Surrogate-model predictions.

Q: What does ML-r²SCAN+rVV10 give for As7 B1 F24 S2 (02-21) [R3m]?
A: The ionization potential is 7.6 eV.

Task: estimate the ML-r²SCAN result for Bi4 C14 S1 Ti28 [P-6m2].
Answer: plasma frequency 2.1 eV

Task: estimate the ML-r²SCAN result for HoErAs2S8 [I41/acd].
Answer: shear modulus 26 GPa

Q: What does ML-r²SCAN+rVV10 give for TiAl(101) in contact with Li2CO3(001) (remark: this method failed a lab check)?
A: The work of separation is 0.5 J/m².

Q: What does ML-r²SCAN+rVV10 give for Ag1 Cl6 Ir1 Rb2 [P1]?
A: The bulk modulus is 24 GPa.

Q: What does ML-r²SCAN give for O20 Sc12 Si1 (130) [I-4]?
A: The surface energy is 1.3 J/m2.

Q: What does ML-r²SCAN+rVV10 give for a dilute Ga impurity in Bi [R-3m]?
A: The heat of solution from its element is 0.6 eV.

Task: estimate the ML-HSE06 result for N on O's site in KBaYSi2O7 [P21/c] (remark: further charges may be stable).
Answer: transition level above valence band (0/-1) 2.5 eV